Output of a DFT surrogate for possibly hypothetical materials (not first-principles results).

When Fe dissolved in Ru at 550 K is calculated with ML-DFT (r2SCAN), the grain boundary segregation free energy is -0.28 eV.
When the Bi3LaO6(1 1 0) surface [No. 206] (from the bulk band edges) is calculated with ML-hybrid DFT (HSE06), the ionisation energy is 5.39 eV.